# Values estimated by a neural network

Ag, Co at infinite dilution
functional: ML-r2SCAN
impurity solution energy relative to its pure element: 1.19 eV

ZnO/InxAl1−xN (x = 0.125) heterojunction, coherently strained to (0001)-oriented In0.08Ga0.92N
functional: ML-HSE06 + SOC
remark: this method failed a lab check
CBO (In0.125Al0.875N relative to ZnO): 1.03 eV

ZrSnSeS3 [Pmn21, orthorhombic]
functional: ML-r²SCAN+rVV10
effective mass of electrons: 0.52 m0

VN (100)/TiS3 monolayer
functional: ML-r²SCAN+rVV10 with HSE06 band edges
remark: this method failed a lab check
φ_Bn: 0.11 eV

CuGaZrTe3 [P21/m], F on Te's site, in the growth that favours it most
functional: ML-r²SCAN+rVV10 with HSE06 band edges
remark: further charges may be stable
formation energy for E_F in the middle of the band gap: 1.56 eV

Nb7Cr2Ir33W12 [Cmmm, orthorhombic]
functional: ML-r2SCAN
E_form: -0.44 eV atom⁻¹

Sr3Lu4O9 [R32, rhombohedral]
functional: ML-r2SCAN
effective mass of electrons: 0.49 m0

Cu6Zn3Sn3Se4S8 [Cm], Al on Zn's site
functional: ML-r²SCAN with HSE06 band edges
remark: further charges may be stable
E(+/0) - E_VBM: 0.91 eV

Rb2CuMgF6 [P21/c, monoclinic]
functional: ML-HSE06
predicted band gap E_g: 4.51 eV

NaHgCl3 [P-1, triclinic]
functional: ML-rev-vdW-DF2
E_form: -1.20 eV atom⁻¹

Mg2SiAu2Se5 [P4/nbm, tetragonal]
functional: ML-HSE06
predicted band gap E_g: 1.83 eV

Ag7IrF12 [P-1, triclinic], (-121)-oriented surface
functional: ML-r2SCAN
E_vac − E_F: 6.11 eV

Ag2HgSnTe4 [I-4, tetragonal], (110)-oriented surface
functional: ML-r²SCAN+D4
surface energy γ: 0.35 J/m²

InAs1−xPx (x = 0.875)/AlAs heterojunction, coherently strained to (001)-oriented InP
functional: ML-HSE06 + SOC
remark: this method failed a lab check
CBO (AlAs relative to InAs0.125P0.875): 0.39 eV

BaAg2S2 [Pnnm, orthorhombic]
functional: ML-r²SCAN+rVV10
average linear thermal expansion coefficient at 300 K: 18.0 10⁻⁶/K

NiV2O6 [Cmcm, orthorhombic]
functional: ML-r2SCAN
K_0: 78 GPa